Neural-network predictions for real and hypothetical materials (not first-principles results):

Crystal & Functional & Valence band lineup (BP measured from HfGeO$_4$) [eV] \\
\hline
F$\bar{4}$3m BP(100)/I4$_1$/a HfGeO$_4$(001) heterojunction & ML-r2SCAN+rVV10 with HSE06 band edges & 4.4 \\